RuInSi (P-3) by ML-r²SCAN → shear modulus G 57 GPa
BaMg3Al6Ge3 (Pmmm, no. 47) by ML-r²SCAN → shear modulus G 26.2 GPa
YZr3ScH4S2 (P-1, no. 2) by ML-r²SCAN → shear modulus G 56 GPa
Co3Ag5Bi2Ir20 (P-1, no. 2) by ML-r²SCAN → shear modulus G 84 GPa
RbFeTc2O8 (P-3m1, no. 164) by ML-r2SCAN+U → shear modulus G 17.8 GPa
Re4ZnInC2 (P-6m2, no. 187) by ML-r²SCAN → shear modulus G 121 GPa
Ba2Zn3Sn (Cm, no. 8) by ML-r²SCAN → shear modulus G 18.0 GPa
Sc6Se2C (Fm-3m, no. 225) by ML-r²SCAN → shear modulus G 42.9 GPa